Calculated results with some random noise added

formula	space group	case	functional	remark	binding energy (positive if they attract) (Al_Hf(0) + Al_Hf(0) → Al_Hf–Al_Hf(0)) [eV]
polar orthorhombic HfO₂	Pca2₁, No. 29	Al_Hf–Al_Hf pair	approximate DFT-HSE06	the host may rearrange around Al_Hf–Al_Hf(0)	1.61